According to ML-r²SCAN+rVV10, RbMgICl2 (space group Cmcm) has an energy difference between the first and second conduction bands of 0.85 eV.
According to ML-r²SCAN+rVV10, the thallium yttrium telluride TlYTe2 (space group R-3m) has an energy difference between the first and second conduction bands of 0.39 eV.
According to ML-DFT (r2SCAN), Li5AgTa2Te8 (space group I-4m2) has an energy difference between the first and second conduction bands of 0.03 eV.
At the ML-DFT (r2SCAN) level, the lithium actinium iridium oxide LiAcIrO5 (space group C2/c) shows an energy difference between the first and second conduction bands of 0.11 eV.
According to ML-r²SCAN+rVV10, the strontium niobium oxide Sr5Nb2O10 (space group P2_1) has an energy difference between the first and second conduction bands of 0.03 eV.
At the ML-r²SCAN+rVV10 level, K2NaBP2 (space group P-1) shows an energy difference between the first and second conduction bands of 0.23 eV.
According to ML-DFT (r2SCAN), LiGe3AsTe5 (space group R3m) has an energy difference between the first and second conduction bands of 0.22 eV.
At the ML-DFT (r2SCAN) level, In2Sn2O7 (space group Fd-3m) shows an energy difference between the first and second conduction bands of 3.37 eV.